Surrogate-model predictions

Task: estimate the ML-estimated r²SCAN+rVV10 result for CaNb2O6(100) covered by body-centered cubic W(110) (remark: this method failed a lab check: work of separation).
Answer: interface separation energy 0.44 J m⁻²

Task: estimate the ML-estimated r²SCAN+rVV10 result for P4/mmm PdHg(101) on Cmcm CaTi2O4(010).
Answer: interface separation energy 2.01 J m⁻²

Task: estimate the ML-estimated r²SCAN+rVV10 result for HfSi(001) covered by ZrH2(101).
Answer: interface separation energy 2.1 J m⁻²

Q: What does ML-estimated r²SCAN+rVV10 give for MgAu(100) covered by Ir(111)?
A: The interface separation energy is 3.6 J m⁻².

Task: estimate the ML-estimated r²SCAN+rVV10 result for P4/mmm FePt(101) on Pnma NiGe(011).
Answer: interface separation energy 2.49 J m⁻²

Q: What does ML-estimated r²SCAN+rVV10 give for SrSe(100) covered by Mo2GaC(0001) (remark: this method failed a lab check: work of separation)?
A: The interface separation energy is 1.56 J m⁻².

Q: What does ML-estimated r²SCAN+rVV10 give for MnPd(101) covered by Pd2Si(10-10)?
A: The interface separation energy is 3.06 J m⁻².

Q: What does ML-estimated r²SCAN+rVV10 give for Pb(001) deposited on rock salt-type BaO(001) (remark: this method failed a lab check: a work of adhesion's change between two substrates)?
A: The work of interfacial separation per unit area is 0.55 J m⁻².

Task: estimate the ML-estimated r²SCAN+rVV10 result for SiTe2(0001) covered by PtSn2(111).
Answer: interface separation energy 0.64 J m⁻²

Task: estimate the ML-estimated r²SCAN+rVV10 result for Fm-3m BaSe(100) on I41/a CaMoO4(101).
Answer: interface separation energy 0.77 J m⁻²

Q: What does ML-estimated r²SCAN+rVV10 give for TaS2(0001) covered by TiC(100)?
A: The interface separation energy is 0.76 J m⁻².

Q: What does ML-estimated r²SCAN+rVV10 give for Ta2AlC(0001) covered by ScPt(111)?
A: The interface separation energy is 3.89 J m⁻².

Q: What does ML-estimated r²SCAN+rVV10 give for YRh2(110) covered by PtTe2(0001)?
A: The interface separation energy is 1.95 J m⁻².

Q: What does ML-estimated r²SCAN+rVV10 give for SrY2O4(001) covered by Hf5Ge3(10-10) (remark: this method failed a lab check: work of separation)?
A: The interface separation energy is 2.06 J m⁻².

Task: estimate the ML-estimated r²SCAN+rVV10 result for CoSn(10-10) covered by Ni3Se2(10-11).
Answer: interface separation energy 1.83 J m⁻²

Q: What does ML-estimated r²SCAN+rVV10 give for HoNiSb(110) covered by InGaSb2(112) [zincblende (110)]?
A: The interface separation energy is 1.72 J m⁻².

Task: estimate the ML-estimated r²SCAN+rVV10 result for Mo2GaC(0001) covered by TmIn3(100).
Answer: interface separation energy 3.54 J m⁻²

Task: estimate the ML-estimated r²SCAN+rVV10 result for P63/m Nb3Se4(10-10) on P63/mmc Hf(10-10).
Answer: interface separation energy 2.01 J m⁻²

Q: What does ML-estimated r²SCAN+rVV10 give for BaSnO3(100) covered by PtCoO2(11-20) (remark: this method failed a lab check: work of separation)?
A: The interface separation energy is 2.03 J m⁻².

Task: estimate the ML-estimated r²SCAN+rVV10 result for Fd-3m ZrW2(100) on P4/mbm Nb3Si2(100).
Answer: interface separation energy 4.45 J m⁻²

Q: What does ML-estimated r²SCAN+rVV10 give for β-Co(111) covered by V3B4(110)?
A: The interface separation energy is 4.52 J m⁻².

Q: What does ML-estimated r²SCAN+rVV10 give for Ru(10-10) covered by Zr(0001)?
A: The interface separation energy is 5.7 J m⁻².

Task: estimate the ML-estimated r²SCAN+rVV10 result for P63/mmc Er(0001) on R-3m Sr2NBr(10-14) (remark: this method failed a lab check: work of separation).
Answer: interface separation energy 1.12 J m⁻²

Q: What does ML-estimated r²SCAN+rVV10 give for Im-3m K(100) on Fm-3m HfC(100)?
A: The interface separation energy is 0.55 J m⁻².

Q: What does ML-estimated r²SCAN+rVV10 give for TiIr3(100) covered by TiAl3(101)?
A: The interface separation energy is 5.26 J m⁻².

Task: estimate the ML-estimated r²SCAN+rVV10 result for CaZrO3(001) covered by OsSi(110).
Answer: interface separation energy 1.69 J m⁻²

Q: What does ML-estimated r²SCAN+rVV10 give for RaF2(111) covered by Sn(101) (remark: this method failed a lab check: work of separation)?
A: The interface separation energy is 0.66 J m⁻².

Task: estimate the ML-estimated r²SCAN+rVV10 result for P63/mmc Nb4AlC3(0001) on P6/mmm ZrB2(10-11).
Answer: interface separation energy 4.18 J m⁻²

Task: estimate the ML-estimated r²SCAN+rVV10 result for MgSiAs2(100) covered by AlB2(0001) (remark: this method failed a lab check: work of separation).
Answer: interface separation energy 1.38 J m⁻²

Task: estimate the ML-estimated r²SCAN+rVV10 result for P63/mmc Ta2AlC(0001) on Pnma MoO3(100) (remark: this method failed a lab check: work of separation).
Answer: interface separation energy 3.36 J m⁻²

Task: estimate the ML-estimated r²SCAN+rVV10 result for Rb2S(111) covered by MoN(11-20) (remark: this method failed a lab check: work of separation).
Answer: interface separation energy 1.03 J m⁻²

Task: estimate the ML-estimated r²SCAN+rVV10 result for hexagonal GaN(11-20) covered by ScAl3C3(0001).
Answer: interface separation energy 2.09 J m⁻²